{"compound": "O3 Sb1 Zr1", "space_group": "#155", "method": "ML-r²SCAN", "shear modulus G [GPa]": 28.7}
{"compound": "Be1 N4 Y3", "space_group": "#221", "method": "ML-r²SCAN", "r2SCAN plasma frequency [eV]": 3.37}
{"compound": "PdGa", "space_group": "Pm-3m", "system": "(100) surface", "method": "an ML model of the study of adsorption in HSE06 (starting from r2SCAN's structures)", "H2O adsorption energy (HSE06) [eV]": -0.27}
{"compound": "ordered In0.125Ga0.875P", "space_group": "#8", "method": "ML-r²SCAN", "formation energy from the elements [eV per atom]": -0.49}
{"compound": "amorphous Mg47In28Sn25 oxide", "method": "ML-r2SCAN+rVV10", "remark": "a learned potential made the glass", "per-atom formation energy [eV per atom]": -2.21}
{"compound": "Br18 Ca1 Sr1 Zn7", "space_group": "#8", "method": "ML-r²SCAN", "bulk modulus [GPa]": 10.6}
{"compound": "La1 Pt1 Zn3", "space_group": "#63", "method": "ML-r²SCAN", "formation energy from the elements [eV per atom]": -0.64}
{"compound": "Co8 Ga2 Ni43 V7", "space_group": "#123", "method": "ML-r²SCAN", "plasma frequency ω_p [eV]": 2.24}